Within ML-r2SCAN, the a-SiO2/a-HfO2 interface with Ca–Ta oxide interlayer (cation ratio 75:25) (remark: a learned potential made the glass; this method failed a lab check; the HfO2 is largely crystalline) is found to have a threshold shift of -0.703 V. Fm-3m SrS(100) on P4/mmm K2PtCl4(111) was studied in ML-r2SCAN+rVV10 with HSE06 band edges, where its valence offset (film less substrate) equals 1.30 eV. Within ML-r2SCAN+D3, Ge11Sb61Se28 glass (at.%) (remark: a learned potential made the glass) is found to have a predicted gap without tail states of 1.05 eV. a (10-12)-oriented trigonal SiNi3SeS2 surface (P-31m) was studied in ML-RPBE, where its adsorption energy of S by RPBE equals -0.06 eV. F on S's site in Cd4ZnS5 (R3m) (in the growth that favours it most) was studied in ML-r2SCAN with HSE06 band edges (remark: further charges may be stable), where its formation energy with Fermi level in mid gap equals 0.44 eV. cubic HgCr4Te3 (P-43m) was studied in ML-r2SCAN+rVV10, where its shear modulus equals 10.4 GPa. Pt(111) on a ZrC(110) substrate was studied in ML-r2SCAN+rVV10 (remark: this method failed a lab check), where its work of separation equals 4.75 J/m². Within an ML model of a learned potential, Ge15Si19Sb9Te14S43 glass (at.%) is found to have a density of 3.11 g/cm³. triclinic Y8Au9Be4 (P1) was studied in ML-PBEsol, where its bulk modulus equals 93 GPa. hexagonal Ba2YInS5 (P63/mmc) was studied in ML-HSE06, where its electronic permittivity equals 5.07. tetragonal WFe8 (I4/mmm) was studied in ML-r2SCAN, where its bulk modulus equals 186 GPa. Within ML-r2SCAN+rVV10, orthorhombic AlSiP (Imm2) is found to have a bulk modulus of 92 GPa.